Machine-learning estimates for possibly hypothetical materials (not simulated directly)

With ML-r²SCAN+rVV10, we obtain for monolayer α-In2Se3 (tetrahedral In down) on Mo(100) a unrelaxed work of separation of 5.44 J/m². Calculations on monolayer ZrS2 on ZrSiTe with ML-r²SCAN+rVV10 yield a unrelaxed work of separation of 0.26 J/m². Calculations on the single-layer MoSi₂N₄/Ag (111) interface with ML-r²SCAN+rVV10 yield a unrelaxed work of separation of 0.45 J/m². With ML-r²SCAN+rVV10, we obtain for the single-layer PtTe₂/Pt (110) interface a unrelaxed work of separation of 2.17 J/m². With ML-r²SCAN+rVV10, we obtain for the single-layer HfSe₂/TiN (100) interface a unrelaxed work of separation of 0.90 J/m². Calculations on monolayer PdSe2 on Al(110) with ML-r²SCAN+rVV10 yield a unrelaxed work of separation of 1.99 J/m². With ML-r²SCAN+rVV10, we obtain for the single-layer GeS/NiAl (110) interface a unrelaxed work of separation of 1.31 J/m². With ML-r²SCAN+rVV10, we obtain for the single-layer WSSe (Se side down)/Rh (111) interface a unrelaxed work of separation of 1.23 J/m². Calculations on the single-layer arsenene/1T-TaSe₂ interface with ML-r²SCAN+rVV10 yield a unrelaxed work of separation of 0.28 J/m². Calculations on the single-layer WSe₂/RuO₂ (110) interface with ML-r²SCAN+rVV10 yield a unrelaxed work of separation of 0.42 J/m². Calculations on the single-layer MoSSe (Se side down)/Hf (0001) interface with ML-r²SCAN+rVV10 yield a unrelaxed work of separation of 2.12 J/m². Calculations on monolayer PdSe2 on Al(100) with ML-r²SCAN+rVV10 yield a unrelaxed work of separation of 3.68 J/m². With ML-r²SCAN+rVV10, we obtain for the single-layer ZrSe₂/Ni (111) interface a unrelaxed work of separation of 1.33 J/m². Calculations on the single-layer SnS/Bi (0001) interface with ML-r²SCAN+rVV10 yield a unrelaxed work of separation of 0.38 J/m². With ML-r²SCAN+rVV10, we obtain for the single-layer GaS/NiSi₂ (110) interface a unrelaxed work of separation of 0.31 J/m². With ML-r²SCAN+rVV10, we obtain for the single-layer ZrS₂/TaN (110) interface a unrelaxed work of separation of 2.23 J/m².